Estimated by a model fitted to DFT

compound; theory; remark; ideal work of separation [J m-2]
I41/amd MoB(001) on P4/nmm ZrSiS(001); ML-r²SCAN+rVV10; -; 1
hexagonal ZrB2(0001) grown on tetragonal CuGaSe2(101); ML-r²SCAN+rVV10; this method failed a lab check: work of separation; 2.9
trigonal Ta2N(10-10) grown on cubic Ni3Si(110); ML-r²SCAN+rVV10; -; 4.4
cubic TbMg(100) grown on cubic ZrC(100); ML-r²SCAN+rVV10; -; 2.3
cubic TiN(100) grown on monoclinic TaAs2(20-1); ML-r²SCAN+rVV10; -; 1.3
hexagonal Ti2AlN(0001) grown on rhombohedral YI3(0001); ML-r²SCAN+rVV10; this method failed a lab check: work of separation; 0.7
Pnma LaBO3(101) on P-31m CdAs2O6(10-10); ML-r²SCAN+rVV10; -; 1.2
cubic ThTe(111) grown on SnSe(100) [Pnma]; ML-r²SCAN+rVV10; this method failed a lab check: work of separation; 1.6
Ag(111) on BN(0001) (layered boron nitride structure); ML-r²SCAN+rVV10; this method failed its lab check; 0.4
trigonal La2O2S(0001) grown on rhombohedral CuCrO2(1-102); ML-r²SCAN+rVV10; -; 1.2
cubic MgRh2O4(110) grown on orthorhombic BiInO3(010); ML-r²SCAN+rVV10; -; 2.7
orthorhombic DyCl3(001) grown on tetragonal LaCuOS(102); ML-r²SCAN+rVV10; -; 0.6
orthorhombic Cu3Ge(001) grown on trigonal SrZn2As2(10-11); ML-r²SCAN+rVV10; this method failed a lab check: work of separation; 1.2
P-6m2 WN(0001) on I4/mcm TiSb2(112); ML-r²SCAN+rVV10; -; 3.9
orthorhombic Pd3B(001) grown on cubic K2Pt(110); ML-r²SCAN+rVV10; this method failed a lab check: work of separation; 1.7
P-31m Ta2N(11-2-1) on Cmcm CaTi2O4(001); ML-r²SCAN+rVV10; -; 2.4
rhombohedral PdCoO2(01-15) grown on monoclinic HfO2(10-1); ML-r²SCAN+rVV10; this method failed a lab check: work of separation; 1.7
orthorhombic GeSe(001) grown on tetragonal CuGaS2(110); ML-r²SCAN+rVV10; -; 0.5
P-3m1 MgBe2N2(0001) on Fd-3m C(111); ML-r²SCAN+rVV10; -; 2.8
rhombohedral PdCoO2(01-12) grown on cubic BP(111)B; ML-r²SCAN+rVV10; this method failed a lab check: work of separation; 1.6
cubic Ge(111) grown on 4H SiC(0001)A; ML-r²SCAN+rVV10; -; 3
cubic GaAs(111)B grown on orthorhombic BaCu4S3(010); ML-r²SCAN+rVV10; -; 0.9
tetragonal CoGa3(111) grown on hexagonal Ni3N(0001); ML-r²SCAN+rVV10; -; 3.4
tetragonal CaCrO4(100) grown on trigonal MgI2(0001); ML-r²SCAN+rVV10; -; 0.2
monoclinic NbTe2(20-1) grown on rhombohedral SbI3(0001); ML-r²SCAN+rVV10; this method failed a lab check: work of separation; 0.2
Re(0001) on Ti-terminated Ti3SiC2(0001); ML-r²SCAN+rVV10; this method has passed no lab check, and failed one on pairs that react; 5.2
W(111) [Im-3m] grown on cubic SrMg(111); ML-r²SCAN+rVV10; -; 2.7
cubic MnO(100) grown on tetragonal K2MgH4(001); ML-r²SCAN+rVV10; -; 0.5
W(110) on LaGaO3(100); ML-r²SCAN+rVV10; this method failed a lab check: a work of adhesion's change between two substrates; 2.4
tetragonal ZnIn2Se4(001) grown on orthorhombic BaSiO3(001); ML-r²SCAN+rVV10; -; 0.8
hexagonal Sc5Si3(0001) grown on cubic PtSn2(111); ML-r²SCAN+rVV10; -; 2.6
hexagonal Mg(10-10) grown on orthorhombic Cr3C2(001); ML-r²SCAN+rVV10; -; 2.8